Machine-learning estimates, not calculations

Compound	Functional	Remark	Separation work [J/m^2]
PdAs₂(111) (Pa-3)/Ni₂In₃(0001) (P-3m1)	ML-r2SCAN+rVV10	-	2.31
ZrSi(111) (Cmcm)/HfSiO₄(110) (I4₁/amd)	ML-r2SCAN+rVV10	this method failed a lab check: work of separation	0.96
TaC(100) (Fm-3m)/Ti₅Al₂C₃(0001) (R-3m)	ML-r2SCAN+rVV10	-	3.86
PrN(100) (Fm-3m)/PbTiO₃(100) (Pm-3m)	ML-r2SCAN+rVV10	-	1.45
RuAl(110) (Pm-3m)/CoSi(111) (P2₁3)	ML-r2SCAN+rVV10	-	4.2
Pd₂₀Te₇(11-20) (R-3)/Ir(110) (Fm-3m)	ML-r2SCAN+rVV10	-	3.74
NbAu₂(10-10) (P6/mmm)/BaSiO₃(001) (P2₁2₁2₁)	ML-r2SCAN+rVV10	this method failed a lab check: work of separation	2.05
ZrTe(10-11) (P-6m2)/CsBr(110) (Pm-3m)	ML-r2SCAN+rVV10	this method failed a lab check: work of separation	0.59